Within ML-r²SCAN, against HSE06's band edges, F replacing O in HgCd$_{2}$O$_{3}$ (space group R$\bar{3}$m, No. 166) is found to have a depth of the defect's deepest level from the nearer band edge of 0.18 eV.
YHf$_{2}$B$_{6}$ (space group P6/mmm, No. 191) was studied in ML-DFT-r2SCAN, where its reflectance at 633 nm equals 42 %.
Within ML-DFT-r2SCAN, Ce$_{4}$Mn$_{7}$Pt (space group R$\bar{3}$m, No. 166) is found to have a longitudinal wave speed c$_{L}$ of 3.6 km/s.
Within ML-r²SCAN+rVV10, PtIn2GeS5 (space group C2/m) is found to have a valence band DOS mass of 1.9 m_0.
Within ML-DFT-r2SCAN, ErTc2 (space group P63/mmc) is found to have a reflectance R(λ$_{dip}$) of 58 %.
Fe4RuPd (space group F-43m) was studied in ML-DFT-r2SCAN, where its interband part of Im ε(ω) at a photon energy of 1.25 eV equals 36.
Within ML-DFT-r2SCAN, Ca2RuB10 (space group P-3) is found to have a volume per atom of 10.2 Å³/atom.
RbCsTiCl6 (space group P312) was studied in ML-r²SCAN+rVV10 shifted to the HSE06 gap, where its photon energy at which the direct absorption coefficient reaches 1 μm⁻¹ equals 3.7 eV.